These calculated values have been blurred a little, so none is exact.

Turning to PtSeTe/Mo$_{0.25}$W$_{0.75}$Se$_2$ bilayer, the approximate r²SCAN+rVV10 with HSE06 band edges CBO (PtSeTe relative to Mo$_{0.25}$W$_{0.75}$Se$_2$) amounts to -0.4 eV.
The approximate r²SCAN number for the migration barrier for 3D diffusion of interstitial N ($\mathrm{N_{i}}$) diffusion in zircon-type hafnium silicate (3+ charge state) is 2.67 eV.
For a system consisting of P_Ge or P_Si at the Si$_{0.5}$Ge$_{0.5}$/Ge(001) heterointerface (sheet concentration of 1.55×10¹⁴ atoms/cm²) (remark: the alloy is an ordered stand-in), the approximate HSE06 partitioning energy (bulk Si$_{0.5}$Ge$_{0.5}$ minus bulk Ge) is about -0.30 eV.
In approximate HSE06, the metastable triple acceptor level (−2/−3) below E$_c$ associated with the complex formed by Sr on the Hf site and Y on the Hf site in o-hafnium oxide (Pca2$_1$) is about 5.0 eV.
The approximate HSE06 association energy (neutral defects, energy released on pairing) for the complex formed by a substitutional Bi impurity and a substitutional Ga impurity in germanium is about 1.10 eV.
Applied to the complex formed by a substitutional N impurity and a substitutional S impurity in cubic diamond (carbon), approximate r²SCAN gives the association energy ($\mathrm{N_{C}}^{+1}$ + $\mathrm{S_{C}}^{+1}$ ⇌ ($\mathrm{N_{C}}$-$\mathrm{S_{C}}$)$^{+2}$, energy released on pairing) as 0.50 eV.
Question: For the complex formed by La on the Al site and an O vacancy in α-alumina (R$\bar{3}$c), what is the double acceptor level (−1/−2) below E$_c$ in approximate HSE06? Answer: about 0.0 eV.
In the approximate r²SCAN (VASP, relaxed) description of substitutional As on Si site 1 of plane 2, with 4 Si nearest neighbors, in sample 2 of an amorphous Ti$_{0.33}$Si$_{0.67}$ contact to Si, the segregation energy with respect to a bulk site is about -1.00 eV.
Our approximate HSE06 estimate of the association energy ($\mathrm{Zr_{Al}}^{-1}$ + $\mathrm{H_{i}}^{-1}$ ⇌ ($\mathrm{Zr_{Al}}$-$\mathrm{H_{i}}$)$^{-2}$, energy released on pairing) for the complex formed by Zr on the Al site and H at an interstitial site in alpha-alumina is 0.73 eV.
With the approximate HSE06 + spin-orbit coupling functional, the VBO (In$_{0.0625}$Al$_{0.9375}$P relative to AlAs$_{0.4375}$P$_{0.5625}$) for the In$_{0.0625}$Al$_{0.9375}$P–AlAs$_{0.4375}$P$_{0.5625}$ heterointerface (substrate: GaP(001)) works out to -0.2 eV.
[approximate r²SCAN+rVV10 with HSE06 band edges] The VBO (CaMg$_2$Bi$_2$ relative to ScAlN$_2$) for P-3m1 CaMg2Bi2(10-11) on Pmc21 ScAlN2(100) [wurtzite (11-20)] is 1.46 eV.
In the case of the Si$_{0.21875}$Ge$_{0.78125}$–Si$_{0.40625}$Ge$_{0.59375}$ heterointerface (substrate: Si(001)), the CBO (Si$_{0.40625}$Ge$_{0.59375}$ relative to Si$_{0.21875}$Ge$_{0.78125}$) from approximate HSE06 + spin-orbit coupling is about 0.1 eV.
Estimated CBO (InAs$_{0.75}$Sb$_{0.25}$ relative to In$_{0.75}$Al$_{0.25}$As) for In0.75Al0.25As/InAs0.75Sb0.25 on AlSb(001) (approximate HSE06 + spin-orbit coupling): about -0.35 eV.
In this work, the Φ$_{Bn}$ for P4/mmm TiAl(110) on Pa-3 RuS2(100) (remark: this method failed a lab check: a barrier's change between two metals on one substrate) at the approximate r²SCAN+rVV10 with HSE06 band edges level is about 0.15 eV.
Approximate HSE06 ΔE (substituting for N in bulk GaN, relative to the main interface site) for Te_N at the AlN/GaN(0001) interface (sheet concentration of 2.85×10¹⁴ atoms/cm²): about 0.02 eV.
Question: For the complex formed by N on the As site and Sn on the Ga site in gallium arsenide, what is the association energy (neutral defects, energy released on pairing) in approximate HSE06? Answer: 0.51 eV.
With the approximate HSE06 functional, the association energy (neutral defects, energy released on pairing) for the complex formed by B on the Ge site and H at an interstitial site in zinc-blende SiGe (compositionally ordered alloy) works out to about 1.74 eV.
